Surrogate-model predictions

Crystal & Functional & Remark & Interfacial work of separation [J/m²] \\
\hline
film of cubic ZrC(100) on cubic RbCl(100) & surrogate r²SCAN+rVV10 & this method failed a lab check: work of separation & 0.44 \\
I4/mcm TiSb2(112) on P-3m1 Mg3Sb2(01-11) & surrogate r²SCAN+rVV10 & this method failed a lab check: work of separation & 0.78 \\
Fm-3m NbN(100) on I-42d CuPN2(101) & surrogate r²SCAN+rVV10 & this method failed a lab check: work of separation & 2.2 \\
film of hexagonal MnSb(10-10) on tetragonal CuInSe2(101) & surrogate r²SCAN+rVV10 & this method failed a lab check: work of separation & 0.86 \\
Pm-3n V3Sb(110) on C2/m BaBiO3(010) & surrogate r²SCAN+rVV10 & this method failed a lab check: work of separation & 4.33 \\
film of hexagonal BeO(11-20) on orthorhombic CrSBr(001) & surrogate r²SCAN+rVV10 & - & 0.24 \\
Pnma Pt2Ge3(100) on P63/mmc MnAs(10-10) & surrogate r²SCAN+rVV10 & - & 1.82 \\
film of orthorhombic Ni3B(010) on rhombohedral MgTiO3(0001) & surrogate r²SCAN+rVV10 & this method failed a lab check: work of separation & 2.08 \\
film of rhombohedral Al6Ge5(10-11) on hexagonal GaN(11-20) & surrogate r²SCAN+rVV10 & - & 2.44 \\
film of tetragonal Nb3Si(110) on hexagonal AgCoO2(0001) & surrogate r²SCAN+rVV10 & this method failed a lab check: work of separation & 2.77 \\
film of hexagonal AuSn(0001) on wurtz-stannite Cu2CdSiS4(010) & surrogate r²SCAN+rVV10 & this method failed a lab check: work of separation & 0.71 \\
film of Td-WTe2(001) on hexagonal Nb2AlC(10-10) & surrogate r²SCAN+rVV10 & - & 0.89 \\